Surrogate-model predictions

formula & space group & case & theory & remark & result \\
\hline
4H-SiC & - & In replacing a C atom beside a B atom occupying a C site & ML-predicted HSE06 & shallow levels aren't counted & +2/+1 level, VBM-referenced 0.32 eV \\
monoclinic HfO2 & - & Re on the Hf site beside N substituting for O & ML-HSE06 & shallow levels aren't counted & ε(0/-1) − E_V 4.22 eV \\
wurtzite AlN & - & Sn on the Al sublattice next to As substituting for Al & estimated HSE06 & shallow levels aren't counted & +3/+1 charge-state transition energy above the VBM 2.51 eV \\
zinc-blende ZnSe & - & K interstitial beside C on the Zn site & ML-HSE06 & shallow levels aren't counted & +3/+1 level, VBM-referenced 0.84 eV \\
θ-Al2O3 & - & complex of interstitial Cu and an extra, interstitial H atom & estimated HSE06 & shallow levels aren't counted & energy of the +2/0 transition above the valence band top 3.66 eV \\
rutile TiO2 & - & complex of I substituting for O and the Al-on-Ti substitution at nearest-neighbour separation & surrogate HSE06 & shallow levels aren't counted & +3/+2 charge-state transition energy above the VBM 0.45 eV \\
β-Ga2O3 & C2/m & nearest-neighbour pair of the V_O defect and Mo on the Ga sublattice & estimated HSE06 & shallow levels aren't counted & +2/+1 charge-state transition energy above the VBM 2.34 eV \\
silicon & - & interstitial Fe paired with a Na atom at an interstitial site & ML-HSE06 & shallow levels aren't counted & +2/+1 ionization level above the VBM 0.33 eV \\
zinc-blende SiGe & F-43m & 1NN complex of interstitial K with P on the Si sublattice, an ordered alloy & ML-predicted HSE06 & shallow levels aren't counted & transition level above valence band (+2/0) 0.84 eV \\
alpha-quartz SiO$_{2}$ & P3$_{2}$21, trigonal & interstitial vanadium paired with boron on the silicon site & ML-predicted HSE06 & shallow levels aren't counted & (-/2-) double acceptor level above the valence band 7.7 eV \\
wurtzite GaN & - & one Mn atom in place of a host Ga atom and substitutional Mn on the Ga site side by side & ML-predicted HSE06 & shallow levels aren't counted & thermodynamic +1/0 level above the valence band 0.85 eV \\
HfSiO4 & I41/amd & Sb on Hf's site next to Sn on Si's site & surrogate HSE06 & shallow levels aren't counted & position of the +1/-1 level above the VBM 4.22 eV \\
zinc-blende ZnS & - & Sr at a site normally held by Zn adjacent to the Be-on-Zn substitution & ML-predicted HSE06 & shallow levels aren't counted & thermodynamic charge transition level (+1/0) from the valence band 0.16 eV \\
C & Fd-3m & Zn substituting for C beside B replacing a C atom & ML-estimated HSE06 & shallow levels aren't counted & transition level above valence band (-2/-3) 5.27 eV \\
bixbyite Sc2O3 & - & Si replacing a Sc atom next to Ti on the Sc site & surrogate HSE06 & shallow levels aren't counted & ε(+2/+1) above the valence band maximum 3.92 eV \\
C-type Y2O3 & - & Be at a site normally held by Y as a nearest neighbour of Zn substituting for Y & estimated HSE06 & shallow levels aren't counted & transition level above valence band (+1/0) 1.07 eV \\
β-Si3N4 & - & complex of substitutional calcium on the silicon sublattice and the silicon vacancy & ML-estimated HSE06 & shallow levels aren't counted & transition level above valence band (-5/-6) 4.21 eV \\
Hf0.5Zr0.5O2 in hafnia's polar orthorhombic form, with Hf and Zr in alternate (001) planes & - & substitutional Sr on the Hf site and a single Ti atom replacing Zr side by side & estimated HSE06 & shallow levels aren't counted & ε(0/-2) referenced to the valence band edge 1.33 eV \\
h-BN & P63/mmc & complex of substitutional Mg on the B sublattice and Zn at a B site & ML-predicted HSE06 & shallow levels aren't counted & ε(-1/-2) above the valence band maximum 3.53 eV \\
zinc-blende InP & - & Ga on P's site next to Sc on In's site & estimated HSE06 & shallow levels aren't counted & +4/+2 level relative to the VBM 0.03 eV \\
zinc-blende GaAs & - & oxygen substituting for arsenic paired with a Mn_i interstitial & ML-estimated HSE06 & shallow levels aren't counted & +1/0 level relative to the VBM 0.71 eV \\
germanium & - & complex of an interstitial Co atom and the Pt_Ge substitutional defect at nearest-neighbour separation & estimated HSE06 & shallow levels aren't counted & +1/0 level relative to the VBM 0.19 eV \\
monoclinic ZrO2 & P21/c & Be_Zr-Ca_Zr pair & ML-HSE06 & shallow levels aren't counted & ε(+1/0) − E_V 0.72 eV \\
rhombohedral perovskite LaAlO3 & - & Si on Al's site next to Zn on La's site & ML-predicted HSE06 & shallow levels aren't counted & (+1/0) level measured from the valence band maximum 0.44 eV \\
bixbyite In2O3 & Ia-3 & one C atom in place of a host In atom as a nearest neighbour of the As_In substitutional defect & surrogate HSE06 & shallow levels aren't counted & transition level above valence band (+3/+1) 1.93 eV \\
molybdenite (MoS2) & P63/mmc & first-neighbour pair formed by a vacancy left by a missing Mo atom and Mg on the Mo sublattice & ML-estimated HSE06 & shallow levels aren't counted & transition level above valence band (-1/-2) 0.77 eV \\
fluorite CaF2 & - & extra C atom between lattice sites and Cl occupying one F site on neighbouring sites & ML-estimated HSE06 & shallow levels aren't counted & location of ε(+4/+2) above the valence band edge 2.82 eV \\
quartz-type GeO2 & - & single Li atom replacing Ge immediately neighbouring the Zn-on-Ge substitution & surrogate HSE06 & shallow levels aren't counted & ε(0/-1) referenced to the valence band edge 1.96 eV \\
sinoite (Si2N2O) & - & nearest-neighbour pair of the Cl_N substitutional defect and the N vacancy & surrogate HSE06 & shallow levels aren't counted & transition level above valence band (+1/-1) 4.39 eV \\
In0.5Ga0.5As, with In and Ga in alternate (001) planes (the real alloy is mostly random) & - & Ti on Ga's site next to a vacancy of Ga & surrogate HSE06 & shallow levels aren't counted & -1/-2 level relative to the VBM 0.32 eV \\
wurtzite BeO & - & F substituting for O next to a Cl_i interstitial & estimated HSE06 & shallow levels aren't counted & (0/-2) level measured from the valence band maximum 8.02 eV \\
rutile SnO2 & - & Cd_Sn-Se_O pair & ML-predicted HSE06 & shallow levels aren't counted & energy of the 0/-1 transition above the valence band top 2.02 eV \\